At the ML-r²SCAN level, ordered Ba₀.₂₅Sr₀.₇₅Tm₂O₄ (space group No. 29) shows a bulk modulus B of 135 GPa.
According to ML-r²SCAN, N₈Rb₃Si₂W₂ (space group No. 115) has a bulk modulus B of 112 GPa.
At the ML-r2SCAN+rVV10 level, CdMg₂O₆W (space group No. 12) shows a bulk modulus B of 130 GPa.
According to ML-GGA-PBEsol, RhSr (space group No. 63) has a bulk modulus B of 54 GPa.
At the ML-r2SCAN+U level, Sr16Sc7YW8O48 (space group P1) shows a bulk modulus B of 158 GPa.
According to ML-r²SCAN, BaGeS₂Sc₂ (space group No. 164) has a bulk modulus B of 69 GPa.
According to ML-r2SCAN+rVV10, Be₁₅Co₃Rh₂ (space group No. 53) has a bulk modulus B of 167 GPa.
According to ML-r²SCAN, FeNi₃Se₂ (space group No. 42) has a bulk modulus B of 88 GPa.
At the ML-r²SCAN level, FeNi4Sn2Pd (space group Cmmm) shows a bulk modulus B of 169 GPa.
According to ML-r²SCAN, Al₃PdTbTi₁₄ (space group No. 47) has a bulk modulus B of 108 GPa.
At the ML-r2SCAN+rVV10 level, GaHSeSi (space group No. 62) shows a bulk modulus B of 29 GPa.
At the ML-r²SCAN level, Ge₂O₇Rb₆ (space group No. 14) shows a bulk modulus B of 36 GPa.
At the ML-r2SCAN+U level, LaSb2O6 (space group C2/m) shows a bulk modulus B of 123 GPa.
At the ML-GGA-PBEsol level, CaCuBi (space group P63/mmc) shows a bulk modulus B of 51 GPa.
According to ML-r²SCAN, IrNiZn (space group No. 74) has a bulk modulus B of 218 GPa.
At the ML-r²SCAN level, MnPd₁₅Sn₄ (space group No. 176) shows a bulk modulus B of 166 GPa.